According to ML-DFT-r2SCAN, the (111) surface of TiRuPt2 (space group P4/mmm) has an E_ads(F) from r2SCAN of -1.25 eV.
At the ML-r²SCAN+rVV10 with HSE06 band edges level, Cmcm chromium monoboride (010) deposited on F-43m aluminum antimonide (110) (remark: this method failed a lab check) shows a barrier height ΦBn of 0.99 eV.
According to ML-HSE06 on a learned potential's paths, migration of the bismuth vacancy in Bi2ZnZrO6 (space group Cmc21, no. 36) (ion charge: 2, path: the easiest) has a migration energy of 2.10 eV.
At the ML-DFT-r2SCAN level, Sr18MgTi6Ge2O36 (space group Fmmm, no. 69) (remark: without LO-TO splitting) shows a highest optical phonon frequency at Γ of 818 cm⁻¹.
According to ML-DFT-r2SCAN, the (001) surface of ZrSn2Ge (space group Amm2) has a surface energy γ of 0.78 J/m^2.
According to ML-DFT-r2SCAN, Hf4Mn3O(1 1 0) surface (space group Cmmm, no. 65) has a vacuum work function of 3.73 eV.
According to ML-r²SCAN, with HSE06's ε∞, LiPrO2 (space group P21/c) has a static dielectric constant κ of 19.6.
According to ML-r²SCAN with hybrid band edges, a-Ti0.8Zr0.2O2/gallium nitride (remark: a learned potential made the glass; this method failed a lab check) has an electron injection barrier of 0.67 eV.
According to ML-r²SCAN+rVV10, a dilute Ga solute in Zn (space group R-3m) has a heat of solution with respect to the pure elemental solute of 0.24 eV.
At the ML-DFT-r2SCAN level, Y3ZrTiSn3 (space group P-6c2, no. 188) shows a formation energy per atom of -0.68 eV atom⁻¹.
According to ML-DFT-r2SCAN, Ce2EuSe2F4 (space group I4/mmm, no. 139) has a predicted energy band gap of 0.00 eV.
According to ML-r²SCAN+rVV10, Fm-3m silver chloride (110) on P63mc gallium nitride (10-10) (remark: this method failed a lab check) has a W_sep of 1.32 J/m^2.
At the ML-r²SCAN+rVV10 with HSE06 band edges level, P4/mmm MnAl(001) on Cmc21 Si2N2O(010) (remark: this method failed a lab check) shows a barrier height ΦBn of 3.63 eV.
At the ML-r²SCAN+rVV10 level, Y2ZnSe3S (space group R3c) shows a bulk modulus B of 63 GPa.
At the ML-DFT-r2SCAN level, ScSnTe (space group P4/nmm, no. 129) shows an intrinsic resistivity at 300 K of 30.5 μΩ-cm.
According to an ML model of a learned potential, a-Si0.6Ti0.26Sc0.14O1.93 has a volumetric mass density of 2.70 g/cm^3.